Estimates, from a fitted model

Columns: ML-estimated refraction index; ML-estimated melting point [K]; ML-estimated Young's modulus [GPa]; ML-estimated bulk modulus [GPa]; ML-estimated band gap [eV]
cadmium mercury chloride (Cd0.4Hg0.6Cl2) = 1.83, 610, 20, 18.9, 4.41
KIBr2 = 1.80, 490, 11, 10.0, 2.24
Rb2Na2Sm4Nb2O13 = 1.92, 1800, 110, 84, 4.30
NaCs3PbCl6 = 1.68, 850, 20, 15.3, 4.17
strontium hafnium platinum fluoride (SrHf0.97Pt0.03F6) = 1.41, 1200, 59, 44.3, 6.90
sodium indium fluoride (NaInF3) = 1.54, 830, 38, 40.3, 4.39
NBrO3 = 1.75, 290, 17, 11.8, 3.73
KBa3PCS4 = 2.22, 1400, 42, 31.3, 2.49
YbTaSiO6 = 1.90, 2200, 210, 157, 4.20
NH4CoBr3 = 1.85, 520, 24, 16.4, 3.22
KBr0.97I0.03 = 1.56, 980, 19, 15.0, 7.01
Sr0.94Mn0.81W0.25Te0.92O6 = 2.01, 1600, 120, 98, 2.29
ZrHgS3 = 2.94, 1300, 54, 45.4, 1.82
K2O11Sb4 = 1.81, 1600, 140, 107, 3.26
HAgC2S2 = 2.18, 600, 20, 17.1, 2.82
rubidium platinum bromide (Rb2PtBr6) = 2.06, 800, 18, 13.9, 1.81
GaH6IO4 = 1.65, 630, 28, 22.0, 4.58
Na2Ag6TeO7 = 2.35, 980, 55, 74, 1.79
SiNF = 1.68, 1300, 150, 69, 6.93
Ba0.8Sr0.2ZrO3 = 2.08, 2700, 230, 152, 4.96
K2Sr(GeO3)2 = 1.64, 1400, 74, 57, 4.76
SrSO3 = 1.70, 1200, 71, 57, 5.81
Ge0.92Pd0.08O = 2.38, 1000, 69, 47.2, 2.38
Pb0.516Cd0.398Sr0.0808Ba0.0043F2 = 1.69, 1100, 62, 65, 5.63